Estimates from a network trained on simulations for real and hypothetical materials.

We ran ML-HSE06 + SOC on the In0.5Al0.3125Ga0.1875Sb/MgTe interface grown on CdTe(001) (remark: this method failed a lab check) and found that its conduction band discontinuity ΔE_c (positive if higher in MgTe) is 0.99 eV.